Rough figures, taken from calculations and perturbed at random.

With approximate r2SCAN meta-GGA, the migration energy for two-dimensional diffusion in the (0 0 1) plane for interstitial hydrogen (H_{i}) diffusion in SiC (P63mc, 4H, q = +1) is 0.3 eV.
At the approximate r2SCAN meta-GGA level, the barrier to long-range migration in three dimensions for F migration by the interstitial mechanism in Si (Fd-3m, diamond-cubic, charge -1) is about 0.71 eV.
Going by approximate r2SCAN meta-GGA, the barrier to long-range migration in three dimensions for interstitial lanthanum (La_{i}) diffusion in CdTe (q = +3) (remark: The lowest form's or the saddle's largest moves, in the smaller cell and then in HSE06, add up to over 0.8 Å, so HSE06's value is less sure) should be about 0.88 eV.
If approximate HSE06 hybrid DFT is used for interstitial calcium (Ca_{i}) diffusion in CdTe (q = +2), the resulting barrier to long-range migration in three dimensions is 0.58 eV.
With approximate HSE06 hybrid DFT, the barrier to long-range migration in three dimensions for v_{Zn}-mediated Mg_{Zn} diffusion in ZnSe (q = -2) is 1.19 eV.
The value we adopt for the approximate r2SCAN meta-GGA barrier to long-range migration in three dimensions of Ga migration by the vacancy mechanism in Au (Fm-3m, fcc, on Au's site, paired with a vacancy of Au) is about 0.8 eV.
The approximate HSE06 hybrid DFT data give the barrier to migration in the [0 0 1] direction for v_{O}-mediated N_{O} diffusion in HfO2 (Pca21, polar orthorhombic, q = +1) as about 1.23 eV.
The approximate HSE06 hybrid DFT functional places the migration energy for two-dimensional diffusion in the (0 0 1) plane for Mn migration by the interstitial mechanism in BN (P63/mmc, hexagonal, charge +2, unpaired electrons: 5) at 0.4 eV.
For interstitial arsenic (As_{i}) diffusion in SrTiO3 (I4/mcm, tetragonal, q = +3) (remark: At the highest saddle the closed shell isn't the lowest electronic state), approximate r2SCAN meta-GGA gives the barrier to long-range migration in three dimensions as about 2.20 eV.
Evaluating the barrier to long-range migration in three dimensions for v_{S}-mediated O_{S} diffusion in ZnS (F-43m, zinc-blende, q = +2) with approximate HSE06 hybrid DFT gives 2.31 eV.
Within the approximate r2SCAN meta-GGA approximation, the barrier to migration in the [0 1 0] direction for v_{Ga}-mediated B_{Ga} diffusion in Ga2O3 (C2/m, β-phase, q = -3) takes the value 2.40 eV.
The barrier to migration in the [0 0 1] direction that approximate HSE06 hybrid DFT assigns to v_{Hf}-mediated Sc_{Hf} diffusion in HfO2 (Pca21, polar orthorhombic, q = -5) (remark: The guest and the vacancy have formal charges of one sign, so they may repel, and be kept together only by the definition; The r2SCAN search in 96 sites also met a path whose top is at only about 2.2 eV) is about 2.87 eV.
As for Ar migration by the interstitial mechanism in ZrSiO4 (I41/amd, zircon-type, charge 0) (remark: In r2SCAN a form with the displaced host atom further from the guest, or the host further rearranged, lies up to 0.2 eV below the lowest compact form), the barrier to migration in the [0 0 1] direction with approximate HSE06 hybrid DFT comes out at 0.33 eV.
Next is v_{Si}-mediated N_{Si} diffusion in Si (q = 0, unpaired electrons: 1) (remark: The program warned of excitonic_instability at the lowest form or on the highest hop, so an electronic state may not be the lowest), where approximate r2SCAN meta-GGA puts the barrier to long-range migration in three dimensions at 3.0 eV.
We report the approximate r2SCAN meta-GGA barrier to long-range migration in three dimensions for v_{Ru}-mediated Cu_{Ru} diffusion in Ru as 1.98 eV.
The barrier to long-range migration in three dimensions that approximate r2SCAN meta-GGA assigns to interstitial cobalt (Co_{i}) diffusion in SiC (F-43m, 3C, q = 0, unpaired electrons: 1) is about 2.68 eV.
Approximate HSE06 hybrid DFT barrier to migration in the [0 0 1] direction for H migration by the interstitial mechanism in SnO2 (P42/mnm, rutile, charge +1): 1.0 eV.
Turning to Ag migration by the interstitial mechanism in Si3N4 (P63/m, β-phase, charge 0, unpaired electrons: 1), the approximate HSE06 hybrid DFT barrier to migration in the [0 0 1] direction amounts to about 0.00 eV.
